Rough figures, taken from calculations and perturbed at random

A defect pair of an Al substitutional on Hf and a Sr substitutional on Hf in monoclinic hafnium oxide was studied in approximate HSE06, where its E_bind for EF at the CBM (> 0 is attractive) equals 0.26 eV.

He_i diffusion in monoclinic HfZrO4 (HZO) in Pc, #7 (ordered ferroelectric, q = 0) was studied in approximate r2SCAN, where its barrier to migration along the (0 1 0) plane equals 1.35 eV.

Within approximate HSE06, a defect pair of a C substitutional on B and a vacancy on the B sublattice in cubic boron nitride is found to have an E_bind for C_B^{1+} + V_B^{2-} → (C_B-V_B)^{1-} (> 0 is attractive) of 2.22 eV.

Within approximate r2SCAN, diffusion of La-site Zr via La vacancies in trigonal La2O3 (lanthanum oxide) in P-3m1, #164 (hexagonal, q = -2) is found to have a barrier to migration along the (0 0 1) plane of 1.62 eV.

A defect pair of a S substitutional on C and a Ti substitutional on Si in 4H-silicon carbide in P63mc, #186 was studied in approximate HSE06, where its E_bind for neutral defects (> 0 is attractive) equals 2.17 eV.

Within approximate HSE06, an Au substitutional in Si (silicon) (remark: at or just beyond a band edge in HSE06) is found to have a double donor level (2+/1+) below Ec of 1.22 eV.

Within approximate HSE06, a defect pair of a Hf substitutional on Zr and a Ti substitutional on Zr in monoclinic zirconia in P21/c, #14 is found to have an E_bind for Hf_Zr^{0} + Ti_Zr^{1-} → (Hf_Zr-Ti_Zr)^{1-} (> 0 is attractive) of 0.04 eV.

Within approximate HSE06, a defect pair of a Cl substitutional on O and a vacancy on the Zn sublattice in ZnO (zinc oxide) is found to have an E_bind for Cl_O^{1+} + V_Zn^{0} → (Cl_O-V_Zn)^{1+} (> 0 is attractive) of 1.09 eV.

Interstitial vanadium diffusion in cubic In2O3 (indium oxide) in Ia-3, #206 (bixbyite, q = +5) was studied in approximate HSE06, where its migration barrier in all three dimensions equals 1.09 eV.

Within approximate HSE06, Al on Ga's site next to Zn on Ga's site in beta-Ga2O3 in C2/m is found to have an E_bind for Al_Ga^{0} + Zn_Ga^{1+} → (Al_Ga-Zn_Ga)^{1+} (> 0 is attractive) of -0.17 eV.

Within approximate HSE06, C on Ga's site next to F on N's site in wurtzite GaN in P63mc is found to have an E_bind for C_Ga^{1+} + F_N^{0} + e⁻ → (C_Ga-F_N)^{0} (> 0 is attractive) of 1.66 eV.

A defect pair of a Mg substitutional on Si and a P substitutional on Si in α-quartz silica was studied in approximate HSE06, where its acceptor level (0/1-) above Ev equals 2.17 eV.

Within approximate HSE06, a defect pair of a Si substitutional on Al and a Zr substitutional on Al in sapphire (alumina) is found to have a transition level (0/2-) above Ev of 7.53 eV.

Within approximate HSE06, Hf on Si's site next to a vacancy of N in beta-Si3N4 in P63/m is found to have an acceptor level (0/1-) above Ev of 3.04 eV.

Within approximate HSE06, a defect pair of a Li substitutional on Zn and a Sn substitutional on Ga in monoclinic InGaZnO4 (IGZO) in P2/m, #10 (compositionally ordered alloy) is found to have an E_bind for Li_Zn^{1+} + Sn_Ga^{1+} → (Li_Zn-Sn_Ga)^{2+} (> 0 is attractive) of 0 eV.